Estimated by a model fitted to DFT

When Fm-3m Co(111) on Im-3m Na(110) is calculated with ML-estimated r2SCAN+rVV10, the work of separation is 1.5 J/m². When Fm-3m Ca(110) on P-3m1 ZrTe2(0001) is calculated with ML-estimated r2SCAN+rVV10, the work of separation is 1.4 J/m².